# Estimates from a network trained on simulations for possibly hypothetical materials (not calculations)

## CaMg4Pd(001) (Pmma)
ML-DFT-r2SCAN results
directionally averaged tensile surface stress: 0.39 N/m